Approximate values from a learned model for real and hypothetical materials.

Calculations on tetragonal Sn12MgLa3 in P4/mmm with ML-r²SCAN yield a plasma frequency of 5.43 eV. With ML-r²SCAN, we obtain for a hexagonal TiTaC2(10-13) slab in P63/mmc a work function of 3.74 eV. Calculations on Si0.59Al0.17Sr0.16Li0.08O1.64 glass with ML-r²SCAN (remark: a learned potential made the glass) yield a static dielectric constant of 6.35. Calculations on a film of Au(111) on CuAl2-type Ni2B(101) with ML-r2SCAN+rVV10 (remark: this method failed a lab check) yield a work of separation of 2.99 J/m².